Q: What does ML-HSE06 give for tetragonal Mg2(SO4)S (space group I4_1/amd)?
A: The predicted band gap is 4.60 eV.

Q: What does ML-HSE06 with spin-orbit coupling give for trigonal BaMgCdP2 (space group P3m1)?
A: The predicted band gap is 1.55 eV.

Q: What does ML-HSE06 give for monoclinic SrBiFeRuO6 (space group Pc)?
A: The predicted band gap is 1.65 eV.

Task: estimate the ML-HSE06 result for LiCuThSe3 (space group Cmcm).
Answer: predicted band gap 2.26 eV

Q: What does ML-HSE06 give for tetragonal Al3Bi7B3Br3O18 (space group P4/mmm)?
A: The predicted band gap is 2.77 eV.

Task: estimate the ML-DD-r2SCANH with spin-orbit coupling result for monoclinic ZnNiBAuS4 (space group P2_1).
Answer: predicted band gap 1.65 eV

Task: estimate the ML-HSE06 result for monoclinic Ca3As2P4 (space group P2_1/c).
Answer: predicted band gap 1.21 eV

Task: estimate the ML-HSE06 result for triclinic KMnSe2 (space group P-1).
Answer: predicted band gap 1.18 eV

Task: estimate the ML-HSE06 result for triclinic Pb15NiS48 (space group P1).
Answer: predicted band gap 0.95 eV

Q: What does ML-HSE06 give for monoclinic BaFe2AsO4 (space group C2/c)?
A: The predicted band gap is 0.11 eV.

Q: What does ML-DD-r2SCANH with spin-orbit coupling give for hexagonal cesium tetragermanate (Cs2Ge4O9) (space group P6_3/m)?
A: The predicted band gap is 6.75 eV.

Q: What does ML-HSE06 give for In2MoSbO8 (space group Cmmm)?
A: The predicted band gap is 2.18 eV.